Estimates for ideal, clean interfaces

Im-3m Nb(100) on Fd-3m Si(111)
functional: ML-r2SCAN+rVV10
remark: this method failed a lab check: work of separation
work of separation: 4.26 J/m²

film of TiSi2-type RuAl2(101) on hexagonal GaS(0001)
functional: ML-r2SCAN+rVV10
work of separation: 0.46 J/m²

film of Chevrel-phase Mo3Te4(01-12) on tetragonal TiGa3(101)
functional: ML-r2SCAN+rVV10
work of separation: 1.42 J/m²

film of β-W(100) on orthorhombic V6Si5(010)
functional: ML-r2SCAN+rVV10
work of separation: 5.38 J/m²

film of orthorhombic MgGeN2(100) on tetragonal ZrO2(101)
functional: ML-r2SCAN+rVV10
work of separation: 2.14 J/m²

film of AlB2-type YSi2(11-20) on cubic Li2S(110)
functional: ML-r2SCAN+rVV10
remark: this method failed a lab check: work of separation
work of separation: 0.51 J/m²

film of tetragonal Sn(100) on monoclinic InTaO4(010)
functional: ML-r2SCAN+rVV10
remark: this method failed a lab check: work of separation
work of separation: 0.73 J/m²

Fd-3m SrPd2(100) on I-42m Ag2ZnSnS4(001)
functional: ML-r2SCAN+rVV10
remark: this method failed a lab check: work of separation
work of separation: 2.01 J/m²